Machine-learning estimates, not calculations

* PtCoO2(0001) covered by Cu3Al(100): ML-r²SCAN+rVV10 ideal work of separation (W_sep) 5.35 J/m^2
* Ti3InN(100) covered by In(110): ML-r²SCAN+rVV10 ideal work of separation (W_sep) 2.14 J/m^2
* BeF2(10-10) covered by Ru(10-11): ML-r²SCAN+rVV10 (remark: this method failed a lab check: work of separation) ideal work of separation (W_sep) 0.63 J/m^2
* VIr3(110) covered by InTe(110): ML-r²SCAN+rVV10 ideal work of separation (W_sep) 2.78 J/m^2
* Pm-3m SrMg(110) on Pnma TiSi(001): ML-r²SCAN+rVV10 ideal work of separation (W_sep) 1.78 J/m^2
* TmMg(100) covered by ThP(100): ML-r²SCAN+rVV10 ideal work of separation (W_sep) 1.94 J/m^2
* Nb3Se4(10-10) covered by Al(110): ML-r²SCAN+rVV10 ideal work of separation (W_sep) 1.41 J/m^2
* Zr5Al3C(10-10) covered by ScSe(100): ML-r²SCAN+rVV10 ideal work of separation (W_sep) 1.47 J/m^2
* BeS(110) covered by LiGa(111): ML-r²SCAN+rVV10 (remark: this method failed a lab check: work of separation) ideal work of separation (W_sep) 0.45 J/m^2
* La(111) bonded to Al-terminated 211 MAX-type Nb2AlC(0001): ML-r²SCAN+rVV10 (remark: this method has passed no lab check, and failed one on pairs that react) separation work 2.47 J/m^2
* BaSiO3(001) covered by Al4CO4(010): ML-r²SCAN+rVV10 ideal work of separation (W_sep) 0.97 J/m^2
* cubic ZrO2(111) covered by Ti2GaC(0001): ML-r²SCAN+rVV10 (remark: this method failed a lab check: work of separation) ideal work of separation (W_sep) 2.51 J/m^2
* P-6m2 TaN(10-10) on P42/n Ag4SiO4(101): ML-r²SCAN+rVV10 (remark: this method failed a lab check: work of separation) ideal work of separation (W_sep) 1.33 J/m^2
* NbAu2(11-20) covered by Th(100): ML-r²SCAN+rVV10 ideal work of separation (W_sep) 3.22 J/m^2
* CaIn2P2(0001) covered by Bi(0001): ML-r²SCAN+rVV10 (remark: this method failed a lab check: work of separation) ideal work of separation (W_sep) 1 J/m^2
* NdMg2(110) covered by FeAl6(100): ML-r²SCAN+rVV10 ideal work of separation (W_sep) 2.41 J/m^2
* Ni(111) bonded to rock salt-type TiC(001): ML-r²SCAN+rVV10 (remark: this method has passed no lab check, and failed one on pairs that react) separation work 3.42 J/m^2
* Zr3AlN(021) covered by TaRu(101): ML-r²SCAN+rVV10 ideal work of separation (W_sep) 4.15 J/m^2
* Fm-3m Al(111) on P-3m1 Ni2In3(10-10): ML-r²SCAN+rVV10 ideal work of separation (W_sep) 2.38 J/m^2
* Mo2B(101) covered by Bi4Se3(0001): ML-r²SCAN+rVV10 ideal work of separation (W_sep) 2.23 J/m^2
* TiAl(101) bonded to C(111) (diamond type): ML-r²SCAN+rVV10 (remark: this method failed its lab check) separation work 2.19 J/m^2
* CuGaSe2(110) covered by Al(110): ML-r²SCAN+rVV10 (remark: this method failed a lab check: work of separation) ideal work of separation (W_sep) 1 J/m^2
* Fm-3m Au(100) on Fm-3m YSe(100): ML-r²SCAN+rVV10 ideal work of separation (W_sep) 2.34 J/m^2
* Zr3Te(110) covered by Hf5Ge3(10-10): ML-r²SCAN+rVV10 ideal work of separation (W_sep) 3.76 J/m^2